Estimates, from a fitted model

# ML-estimated band gap energy [eV]
Mg2GaTaO6: 4.92
GePbO2: 1.89
Pb2Bi1.97Sb0.03Se5: 0.40
Na0.9Tl0.1F: 7.51
PrCeS3: 1.32
Rb2TaAgO4: 3.27
C9.9Zr0.1H8: 3.36
K2AgBi(FBr2)2: 2.48
PdHg2K2Br8: 2.22
Ti0.7V0.3O2: 1.48
Ag4Ga9SbTe17: 0.91
TeCuOW0.3Se0.7: 0.87
PtNiLa2C7N10: 3.17
CuGaS0.8Se1.2: 1.97
Hf0.84P0.16N [#225]: 1.77
Ga2Ge9Sb8: 0.61